ZrSiTe contact to single-layer ZrSe2 by ML-r²SCAN+rVV10 with HSE06 band edges (remark: this method failed a lab check) -> electron injection barrier 0.28 eV
glassy Ga0.52Ge0.27Si0.21 by an ML model of a learned potential -> density 4.57 g/cm3
(0001) F3 Mo1 Na1 O3 Rb2 surface [R3] by ML-r²SCAN+rVV10 -> surface energy 0.43 J/m^2
film of Mo3Si on AlN (000-1) by ML-DFT (r2SCAN) -> interface energy 2.62 J/m^2
Cr1 Cu2 O4 Sc1 [P-3m1] by ML-hybrid DFT (HSE06) -> electronic dielectric constant 5.15
WN (0001)/Er2O2Se (0001) by ML-r²SCAN+rVV10 with HSE06 band edges (remark: this method failed a lab check; 4f levels left out) -> electron injection barrier 1.22 eV
Cu1 La3 Se7 Sn1 [P63], Cu/Sn site exchange, charge: 0 by ML-DFT (r2SCAN) -> formation energy of a close antisite pair 2.42 eV
Co4 S8 Sn1 [F-43m] by ML-DFT (r2SCAN) (remark: without LO-TO splitting) -> top zone-centre optical mode 402 cm-1
Ba4 Ge1 O12 Sb2 Si1 [Cm] by ML-DFT (r2SCAN) -> shear modulus of elasticity 46.9 GPa
glassy C0.62B0.2Al0.18 (2.455 g/cc) by ML-DFT (r2SCAN) (remark: a learned potential made the glass) -> ε(0) 14.7
Al1 Ir1 O6 S1 [P42nm], at 300 kelvin by ML-r²SCAN+U -> lattice thermal conductivity κl in the absence of isotopic disorder 29.4 W/m-K
(110) Ir1 La1 Sb1 surface [F-43m] by ML-DFT (r2SCAN) -> surface energy 0.73 J/m^2
As2 K1 S6 Sm1 [P21] by ML-DFT (r2SCAN) -> electronic dielectric constant 5.30
Ag4 As4 Ca4 F1 K1 O16 [P1] by ML-r²SCAN, quasi-harmonic to first order -> mean linear thermal expansion coefficient at room temperature from r2SCAN 13.6 10⁻⁶/K
amorphous Ce47Si41Al12 oxide by an ML model of a learned potential -> density 3.50 g/cm3
amorphous SiO2/HfO2 with an oxide layer of 75% Sn and 25% Al by ML-DFT (r2SCAN) (remark: a learned potential made the glass; this method failed a lab check; the HfO2 is largely crystalline) -> Vt shift 0.023 V
WB2 (0001)/Ag2O (110) by ML-r²SCAN+rVV10 with HSE06 band edges (remark: this method failed a lab check) -> electron injection barrier 0.14 eV
Hg dissolved in Co (hcp) at 800 K by ML-DFT (r2SCAN) -> free energy of grain boundary segregation -0.62 eV
amorphous Sc93Al7 oxynitride with 12% N by ML-DFT (r2SCAN) (remark: a learned potential made the glass) -> ε(0) 20.6
Ta4WMn [P4/mmm] by ML-DFT (r2SCAN) -> bulk modulus B0 235 GPa
(10-10) Cl1 H2 I1 O2 Sr2 surface [P3m1] by ML-DFT (r2SCAN) -> surface energy 0.30 J/m^2
film of WP2 on Si (111), with B segregated at the interface by ML-r²SCAN with HSE06 band edges (remark: this method failed a lab check) -> electron injection barrier 0.67 eV
Y2CrCuSi3Pt4W4 [P-4m2] by ML-DFT (r2SCAN) -> ωp 2.31 eV
Os1 Te2 Ti1 [P-3m1] by ML-r²SCAN, quasi-harmonic to first order -> mean linear thermal expansion coefficient at room temperature from r2SCAN 12.6 10⁻⁶/K